# Output of a DFT surrogate for known or invented materials

* β-Al<sub>0.25</sub>In<sub>0.5</sub>Ga<sub>1.25</sub>O<sub>3</sub>–β-AlGaO<sub>3</sub> heterointerface grown on β-Ga<sub>2</sub>O<sub>3</sub>(001): an ML model of a dielectric-dependent hybrid with spin–orbit coupling (remark: this method failed a lab check) E<sub>c</sub>(β-AlGaO<sub>3</sub>) - E<sub>c</sub>(β-Al<sub>0.25</sub>In<sub>0.5</sub>Ga<sub>1.25</sub>O<sub>3</sub>) 1.09 eV
* β-Al<sub>1.5</sub>In<sub>0.25</sub>Ga<sub>0.25</sub>O<sub>3</sub>–β-AlIn<sub>0.5</sub>Ga<sub>0.5</sub>O<sub>3</sub> heterointerface grown on β-AlIn<sub>0.25</sub>Ga<sub>0.75</sub>O<sub>3</sub>(−201): an ML model of a dielectric-dependent hybrid with spin–orbit coupling (remark: this method failed a lab check) E<sub>c</sub>(β-AlIn<sub>0.5</sub>Ga<sub>0.5</sub>O<sub>3</sub>) - E<sub>c</sub>(β-Al<sub>1.5</sub>In<sub>0.25</sub>Ga<sub>0.25</sub>O<sub>3</sub>) -0.71 eV
* PbHf<sub>0.25</sub>Ti<sub>0.75</sub>O<sub>3</sub>–CaSnO<sub>3</sub> heterointerface grown on LSAT(001): an ML model of a dielectric-dependent hybrid with spin–orbit coupling (remark: this method failed a lab check) E<sub>c</sub>(CaSnO<sub>3</sub>) - E<sub>c</sub>(PbHf<sub>0.25</sub>Ti<sub>0.75</sub>O<sub>3</sub>) 1.04 eV
* KTa<sub>0.5</sub>Nb<sub>0.5</sub>O<sub>3</sub>–PbZrO<sub>3</sub> heterointerface grown on KTaO<sub>3</sub>(001): an ML model of a dielectric-dependent hybrid with spin–orbit coupling (remark: this method failed a lab check) E<sub>c</sub>(PbZrO<sub>3</sub>) - E<sub>c</sub>(KTa<sub>0.5</sub>Nb<sub>0.5</sub>O<sub>3</sub>) 0.73 eV